Surrogate-model predictions

{"formula": "Sr₂Nb₅O₉(001) on top of ZnTe(110)", "xc": "ML-estimated r²SCAN+rVV10", "remark": "this method failed a lab check: work of separation", "W_sep [J/m2]": 0.7}
{"formula": "P4/mbm Nb3B2(111) on Pm-3m SrMg(110)", "xc": "ML-estimated r²SCAN+rVV10", "W_sep [J/m2]": 2.5}
{"formula": "film of Li(110) on Ta₂B(101) (CuAl2 type)", "xc": "ML-estimated r²SCAN+rVV10", "remark": "this method has passed no lab check, and failed one on pairs that react", "W_sep [J/m2]": 2.31}
{"formula": "Ti(101̄0) on top of SrTl(110)", "xc": "ML-estimated r²SCAN+rVV10", "W_sep [J/m2]": 2.1}
{"formula": "Pm-3m Ca3SnO(110) on F-43m InSb(110)", "xc": "ML-estimated r²SCAN+rVV10", "W_sep [J/m2]": 1.3}
{"formula": "Fd-3m Ge(110) on F-43m TiPtGe(110)", "xc": "ML-estimated r²SCAN+rVV10", "W_sep [J/m2]": 3.02}
{"formula": "TiTc(111) on top of rhombohedral Ga₂O₃(0001)", "xc": "ML-estimated r²SCAN+rVV10", "remark": "this method failed a lab check: work of separation", "W_sep [J/m2]": 2.86}
{"formula": "MoP(0001) on top of Hf₃Ge₂(110)", "xc": "ML-estimated r²SCAN+rVV10", "W_sep [J/m2]": 4.53}
{"formula": "Ta₂Si(112) on top of hexagonal C(0001)", "xc": "ML-estimated r²SCAN+rVV10", "W_sep [J/m2]": 1.4}
{"formula": "FeRh(111) on top of TaSe₃(101̄)", "xc": "ML-estimated r²SCAN+rVV10", "W_sep [J/m2]": 1.77}
{"formula": "SmSF(001) on top of Si(111)", "xc": "ML-estimated r²SCAN+rVV10", "W_sep [J/m2]": 1.28}
{"formula": "R3m BaTiO3(11-20) on Fm-3m CeO2(110)", "xc": "ML-estimated r²SCAN+rVV10", "W_sep [J/m2]": 1.57}
{"formula": "Ba(110) on CaTiO3(001) (orthorhombic perovskite structure)", "xc": "ML-estimated r²SCAN+rVV10", "remark": "this method failed a lab check: a work of adhesion's change between two substrates", "W_sep [J/m2]": 1.13}
{"formula": "NbIr₃(100) on top of Sb₂Se₃(100)", "xc": "ML-estimated r²SCAN+rVV10", "remark": "this method failed a lab check: work of separation", "W_sep [J/m2]": 2.86}
{"formula": "IrO₂(110) on top of Fe₄N(110)", "xc": "ML-estimated r²SCAN+rVV10", "W_sep [J/m2]": 3.96}
{"formula": "W₅Si₃(110) on top of W₂C(010)", "xc": "ML-estimated r²SCAN+rVV10", "W_sep [J/m2]": 4.99}